ML-DFT-HSE06 predicts that La₃AsS₃ (Pm3̄m, #221) has an estimated E_gap of 0.57 eV.
ML-r2SCAN+rVV10 predicts that an Os(0001) coating on CaMoO₄(001) (scheelite type) (remark: this method failed a lab check) has a work of separation (WoS) of 1.00 J m⁻².
ML-DFT-r2SCAN predicts that lead-hafnium-antimony glass (41 at.% Pb, 14 at.% Hf and 45 at.% Sb) (remark: a learned potential made the glass) has an ε_s of 28.9.
ML-r2SCAN+rVV10 predicts that Tl₂YAcSe₄ (P2/m, #10) has an electron effective mass m* of 0.85 m0.
ML-DFT-r2SCAN predicts that the (12-31) surface of Al7Zn8InGe8N24 (P63/m) (from the bulk band edges) has an ionisation energy of 5.91 eV.
ML-DFT-HSE06 predicts that the (001) surface of Ge3SiTe6 (P1) (from the bulk band edges) has an ionisation energy of 5.49 eV.
an ML model of a dielectric-dependent hybrid+SOC predicts that CaZrO₃/LaInO₃, coherently strained to (001)-oriented Ba₀.₅Pb₀.₅SnO₃ (remark: this method failed a lab check) has a ΔE_v (first layer relative to the second layer) of -0.58 eV.
ML-vdW-DF3-opt2 gives the V₆Te₂Se (1 0 0) surface (I4, #79) a surface energy of 0.94 J m⁻².
ML-DFT-r2SCAN gives largely disordered NiTi on amorphous HfO2 (remark: a learned potential made the glass) an ideal work of separation with unrelaxed surfaces of 4.01 J m⁻².
ML-DFT-r2SCAN predicts that ordered Ca₂Al₀.₂₅In₁.₇₅Se₂S₃ (I4₁/a, #88) has an estimated E_gap of 2.04 eV.
ML-G0W0 with spin-orbit coupling predicts that La₄Se₃SO₂ (Pnna, #52) has an estimated E_gap of 2.78 eV.
ML-HSE06+SOC predicts that MgSe/HgₓCd₁₋ₓSe (x = 0.3125), coherently strained to (001)-oriented GaP (remark: this method failed a lab check) has a ΔE_v (first layer relative to the second layer) of -1.10 eV.
ML-DFT-r2SCAN gives the CuNiVO₄ (1 1 0) surface (P4₁22, #91) an ionisation energy of 5.06 eV.
ML-r2SCAN+rVV10 predicts that the K₅OsO₂Te (1 0 1) surface (P4/mmm, #123) has an ionisation energy of 1.77 eV.
ML-DFT-r2SCAN gives the Li₃V₈N₁₁ (3 3 2) surface (Im3̄m, #229) a surface energy of 1.08 J m⁻².
ML-r2SCAN+rVV10 gives Ba2Ca2BiSbSe (I4mm) an estimated E_gap of 0.82 eV.
ML-DFT-r2SCAN gives the La₂MgSi₂ (2 1 1) surface (P4/mbm, #127) a surface energy of 1.08 J m⁻².
ML-r2SCAN+rVV10 predicts that Nb₁₇.₄Si₁₁.₆Ti₁.₅O₆₉.₆ glass (remark: a learned potential made the glass) has a material density of 3.40 g cm⁻³.
ML-r2SCAN, over all directions predicts that Cs₂Zn₂O₃ (I2₁3, #199) has an electron effective mass m* of 0.34 m0.
ML-DFT-r2SCAN predicts that Ag₄SeO₅ (C2/c, #15) has an ε_elec from r2SCAN of 5.85.
ML-r2SCAN+D3 predicts that amorphous As23Ge18Sb4Se55 (remark: a learned potential made the glass) has a formation energy of -0.09 eV per atom.
ML-r2SCAN+U and HSE06 gives Ba₄GaSbO₈ (Cmmm, #65) an ion-clamped dielectric constant of 3.85.
ML-r2SCAN+rVV10 predicts that cubic Mg₂Ge(110)/rhombohedral MgPdF₆(011̄2) (remark: this method failed a lab check) has a work of interfacial separation of 4.27 J m⁻².
ML-r2SCAN+rVV10 predicts that amorphous Se56Hf44 oxide (remark: a learned potential made the glass) has a material density of 5.93 g cm⁻³.
ML-r2SCAN+U predicts that KGaUCl₆ (P1̄, #2) has an effective mass (holes) of 5.6 m0.
ML-DFT-HSE06 predicts that the Sc₂O₃ (011̄2) surface (R3̄c, #167) (from the bulk band edges) has an ionisation energy of 6.62 eV.
ML-DFT-r2SCAN gives ScNi on AlGaN2(10-10) an interfacial energy γ of -0.83 J m⁻².
ML-DFT-r2SCAN gives Ta₅Pd₃RuPt₄ (Pm3̄m, #221) an E_form of -0.46 eV per atom.
ML-DFT-r2SCAN gives Ga₂₃.₅Hf₉.₇Ti₄.₁O₆₂.₈ glass (remark: a learned potential made the glass) an ε_s of 14.6.
ML-DFT-r2SCAN predicts that Zr₁₉NbGaSi₃C (P4̄2m, #111) has a modulus of rigidity (G) of 46.3 GPa.
ML-DFT-r2SCAN gives MgB₄O₇ (Pmn2₁, #31) an ε_elec from r2SCAN of 2.90.
ML-DFT-r2SCAN predicts that the MnFeSn₂ (1 0 2̄) surface (P2₁, #4) has a surface energy of 0.72 J m⁻².